Estimates for ideal, clean interfaces

{"formula": "Nb3Se4 (10-10)/NaH (100) stack", "xc": "ML-predicted r2SCAN+rVV10", "remark": "this method failed a lab check: work of separation", "work of separation (WoS) [J m-2]": 1}
{"formula": "P4/mmm Ba2Nb5O9(001) on R3m InSe(0001)", "xc": "ML-predicted r2SCAN+rVV10", "remark": "this method failed a lab check: work of separation", "work of separation (WoS) [J m-2]": 0.84}
{"formula": "Fddd TiSi2(111) on Fm-3m NaCl(100)", "xc": "ML-predicted r2SCAN+rVV10", "remark": "this method failed a lab check: work of separation", "work of separation (WoS) [J m-2]": 0.25}
{"formula": "bcc W (111)/CoPt (101) stack", "xc": "ML-predicted r2SCAN+rVV10", "work of separation (WoS) [J m-2]": 4.76}
{"formula": "AuSn (0001)/Zr5Te4 (110) stack", "xc": "ML-predicted r2SCAN+rVV10", "work of separation (WoS) [J m-2]": 1.26}
{"formula": "Pnnm Ti2Se(010) on R-3 CrGeTe3(0001)", "xc": "ML-predicted r2SCAN+rVV10", "remark": "this method failed a lab check: work of separation", "work of separation (WoS) [J m-2]": 1.36}
{"formula": "monoclinic MoO2 (10-1)/Cd (10-10) stack", "xc": "ML-predicted r2SCAN+rVV10", "work of separation (WoS) [J m-2]": 0.8}
{"formula": "Ta2Ni (211)/PbSe (100) stack", "xc": "ML-predicted r2SCAN+rVV10", "remark": "this method failed a lab check: work of separation", "work of separation (WoS) [J m-2]": 2.4}
{"formula": "PrCd (111)/Co2FeAl (100) stack", "xc": "ML-predicted r2SCAN+rVV10", "work of separation (WoS) [J m-2]": 3.18}
{"formula": "fcc Co (100)/Ti9Se2 (010) stack", "xc": "ML-predicted r2SCAN+rVV10", "work of separation (WoS) [J m-2]": 3.48}
{"formula": "PtCoO2 (0001)/RhSi (100) stack", "xc": "ML-predicted r2SCAN+rVV10", "work of separation (WoS) [J m-2]": 4.87}
{"formula": "Cu3NbS4 (110)/InGaP2 (112) [zincblende (110)] stack", "xc": "ML-predicted r2SCAN+rVV10", "work of separation (WoS) [J m-2]": 0.89}
{"formula": "ZrGe (110)/PtSn (10-10) stack", "xc": "ML-predicted r2SCAN+rVV10", "work of separation (WoS) [J m-2]": 2.08}
{"formula": "ErMg (110)/tetragonal MoO2 (001) stack", "xc": "ML-predicted r2SCAN+rVV10", "work of separation (WoS) [J m-2]": 3.46}
{"formula": "Fm-3m Xe(110) on P212121 BaSiO3(001)", "xc": "ML-predicted r2SCAN+rVV10", "work of separation (WoS) [J m-2]": 0.16}
{"formula": "F-43m SiC(110) on Cmcm SnSe(010)", "xc": "ML-predicted r2SCAN+rVV10", "work of separation (WoS) [J m-2]": 1.32}